CaAu2Ga5 (space group Pmm2) by ML-r2SCAN => calculated density 8.42 g/cm3